Predictions of a model fitted to DFT for possibly hypothetical materials:

We ran ML-r2SCAN and HSE06 on cobalt dicyanamide in Pnnm and found that its birefringence δ is 0.502.
When K2SrV4O12 in I-42m is calculated with ML-r2SCAN, the birefringence δ is 0.067.